These calculated values have been blurred a little, so none is exact

Hf0.5Zr0.5O2 in hafnia's polar orthorhombic form, with Hf and Zr in alternate (001) planes, La_Zr-Ta_Hf pair
functional: approximate HSE06
binding energy (positive if they attract) (La_Zr(0) + Ta_Hf(+1) → La_Zr–Ta_Hf(+1)): 0.02 eV

baddeleyite-type HfO2, nearest-neighbour pair of a single Y atom replacing Hf and a single H interstitial
functional: approximate HSE06
+1/0 ionization level above the VBM: 0.48 eV

corundum (Al2O3), 1NN complex of a single N atom replacing O with a single Zr atom replacing Al
functional: approximate HSE06
thermodynamic charge transition level (-1/-2) from the valence band: 7.41 eV

4H-SiC [P63mc], P_C-Si_C complex
functional: approximate HSE06
binding energy (positive if they attract) (P_C(+1) + Si_C(0) → P_C–Si_C(+1)): -0.34 eV

α-GaN, Zn_Ga-V_Ga complex
functional: approximate HSE06
remark: Zn_Ga–v_Ga can rearrange into a lower defect
defect-pair binding energy for Zn_Ga(-1) + v_Ga(-2) → Zn_Ga–v_Ga(-3): -0.46 eV

beta-Ga2O3, Sn on Ga's site next to a vacancy of Ga
functional: approximate HSE06
remark: Sn_Ga–v_Ga can rearrange into a lower defect; v_Ga can rearrange into a lower defect
E_B (neutral): 3.41 eV

silicon, B occupying one Si site immediately neighbouring one O atom in an interstitial position
functional: approximate HSE06
binding energy when E_F lies at the valence band's top: 0.51 eV